Estimates, from a fitted model

Table. ML-estimated C11 [GPa].
SeB [Pm-3m] | 220
Pb2Ho2O7 | 283
Rb3NaCr2O8 | 56
PbK3 | 15.4
Se(VS4)2 | 59
Ga2Sr3Ge3O12 | 201
NiK8TeCl14 | 26.2
Ce0.92Eu0.08Zn11 | 149
InAsS4 | 36.2
Nb4.8Ni8.2 | 283
Pd4CdSm | 178
TiW2O8 | 151
Mg0.14Fe0.86CO3 | 225
VNbN [Im-3m] | 456
Ti2V2O7 | 334
TiMo2S8 | 66
Br13Cs6HgTb2 | 27.2
Sr0.4Ca0.6Br2 | 44.9
Cu2.9492Ga0.9088Be0.1136Zn0.0284 [Fm-3m] | 156
P0.02As1.98O5 | 204
Fe0.9147In0.0283O | 239
TlTi5Tb3O15 | 272
CeTa | 96
EuSi3 [Pm-3m] | 139
CsNa3Cr2S8 | 34.6
PtTa3 | 449
In3Ti3Zr | 181
Mg0.99Mn0.01H2O2 | 159
Al0.15Zn0.85ZrN2 | 306
Ba7Br2F12 | 88
TiB1.8715Te0.0985 | 544
Cd0.02Hg0.98Cl [I4/mmm] | 20.3